Estimates for ideal, clean interfaces

We ran ML-r2SCAN+rVV10 on Pd₇Se₄(110) on a RbAlF₄(100) substrate (remark: this method failed a lab check: work of separation) and found that its separation work is 0.5 J m⁻².
When Al(110) on a CuGaTe₂(110) substrate is calculated with ML-r2SCAN+rVV10 (remark: this method failed a lab check: work of separation), the separation work is 0.8 J m⁻².
When Y₂BiO₂(103) on a NbGa₃(112) substrate is calculated with ML-r2SCAN+rVV10, the separation work is 1.4 J m⁻².
We ran ML-r2SCAN+rVV10 on Bi₂Al₄O₉(100) on a K₂SiF₆(110) substrate and found that its separation work is 0.4 J m⁻².